# A fitted model's guesses for materials that may not exist

ML-r²SCAN+rVV10 gives FrBaSbS4 [P21/m] a formation energy from the elements of -1.3 eV/atom.